Values estimated by a neural network for real and hypothetical materials.

ML-r2SCAN with HSE06's shift run on amorphous Ge12In8Se80 (remark: a learned potential made the glass; this method failed a lab check) finished: predicted Tauc gap = 1.51 eV
ML-r2SCAN with HSE06's shift run on a-(La2O3)0.57(Ta2O5)0.26(Nb2O5)0.17 (remark: a learned potential made the glass; this method failed a lab check) finished: predicted Tauc gap = 4.81 eV
ML-r2SCAN with HSE06's shift run on a-(Lu2O3)0.51(P2O5)0.49 (remark: a learned potential made the glass; this method failed a lab check) finished: predicted Tauc gap = 6.67 eV
ML-r2SCAN with HSE06's shift run on amorphous Ge13As5Ta82 (remark: a learned potential made the glass; this method failed a lab check) finished: predicted Tauc gap = 2.83 eV
ML-r2SCAN with HSE06's shift run on a-Ge39Sb24Se21S16 (remark: a learned potential made the glass; this method failed a lab check) finished: predicted Tauc gap = 0.53 eV
ML-r2SCAN with HSE06's shift run on a-Al0.55Si0.23Hf0.22O0.757N0.645 (remark: a learned potential made the glass; this method failed a lab check) finished: predicted Tauc gap = 4.20 eV
ML-r2SCAN with HSE06's shift run on a-(SiO2)0.773(Al2O3)0.227 (remark: a learned potential made the glass; this method failed a lab check) finished: predicted Tauc gap = 6.50 eV
ML-r2SCAN with HSE06's shift run on a-(TiO2)0.718(Bi2O3)0.16(La2O3)0.071(Nb2O5)0.051 (remark: a learned potential made the glass; this method failed a lab check) finished: predicted Tauc gap = 3.79 eV
ML-r2SCAN with HSE06's shift run on a-(Al2O3)0.852(HfO2)0.148 (remark: a learned potential made the glass; this method failed a lab check) finished: predicted Tauc gap = 5.89 eV
ML-r2SCAN with HSE06's shift run on amorphous Y69La24Ti7 oxide (remark: a learned potential made the glass; this method failed a lab check) finished: predicted Tauc gap = 4.73 eV
ML-r2SCAN with HSE06's shift run on amorphous Si57Ge11Se32 (remark: a learned potential made the glass; this method failed a lab check) finished: predicted Tauc gap = 1.37 eV
ML-r2SCAN with HSE06's shift run on a-(SrO)0.644(La2O3)0.13(GeO2)0.226 (remark: a learned potential made the glass; this method failed a lab check) finished: predicted Tauc gap = 4.51 eV
ML-r2SCAN with HSE06's shift run on a-In15Ge11Se74 (remark: a learned potential made the glass; this method failed a lab check) finished: predicted Tauc gap = 1.47 eV
ML-r2SCAN with HSE06's shift run on a-Ti0.78Zr0.18Nb0.04O1.323N0.465 (remark: a learned potential made the glass; this method failed a lab check) finished: predicted Tauc gap = 3.22 eV
ML-r2SCAN with HSE06's shift run on amorphous Zr37Nb28Mg23Ga12 oxide (remark: a learned potential made the glass; this method failed a lab check) finished: predicted Tauc gap = 4.50 eV
ML-r2SCAN with HSE06's shift run on a-Al0.83Hf0.17O1.359N0.151 (remark: a learned potential made the glass; this method failed a lab check) finished: predicted Tauc gap = 5.15 eV
ML-r2SCAN with HSE06's shift run on amorphous Au94W6 oxide (remark: a learned potential made the glass; this method failed a lab check) finished: predicted Tauc gap = 3.00 eV
ML-r2SCAN with HSE06's shift run on a-(SiO2)0.628(La2O3)0.282(ZnO)0.09 (remark: a learned potential made the glass; this method failed a lab check) finished: predicted Tauc gap = 6.18 eV
ML-r2SCAN with HSE06's shift run on a-Si0.77Zr0.23O0.444N1.037 (remark: a learned potential made the glass; this method failed a lab check) finished: predicted Tauc gap = 3.57 eV
ML-r2SCAN with HSE06's shift run on a-Ge10Te4Se86 (remark: a learned potential made the glass; this method failed a lab check) finished: predicted Tauc gap = 1.47 eV
ML-r2SCAN with HSE06's shift run on a-(SiO2)0.51(ZrO2)0.34(SrO)0.15 (remark: a learned potential made the glass; this method failed a lab check) finished: predicted Tauc gap = 5.73 eV
ML-r2SCAN with HSE06's shift run on a-Si0.45Al0.32B0.23O1.386N0.226 (remark: a learned potential made the glass; this method failed a lab check) finished: predicted Tauc gap = 6.03 eV
ML-r2SCAN with HSE06's shift run on amorphous Te56Ta32Bi12 oxide (remark: a learned potential made the glass; this method failed a lab check) finished: predicted Tauc gap = 3.78 eV
ML-r2SCAN with HSE06's shift run on amorphous Sn72Y28 oxynitride with 32% N (remark: a learned potential made the glass; this method failed a lab check) finished: predicted Tauc gap = 2.36 eV